Approximate values from a learned model:

When the niobium osmium telluride NbOsTe (space group F-43m) is calculated with ML-r2SCAN+rVV10, the ρ is 11.6 g/cm3.

We ran ML-r2SCAN+U on PbFe3(AsO4)(SO4)(OH)6 (space group R3m) (at 300 kelvin) and found that its κ_lat (c axis) is 1.23 W/(m·K).

We ran ML-r2SCAN meta-GGA on the hafnium titanium germanide Hf4Ti5Ge (space group P4/mmm) and found that its R at the reflectance dip is 45.9 %.

We ran ML-r2SCAN+rVV10 on the mercury beryllium sulfide HgBeS2 (space group I-42d) and found that its phonon free energy at 50 K is 48.5 meV per atom.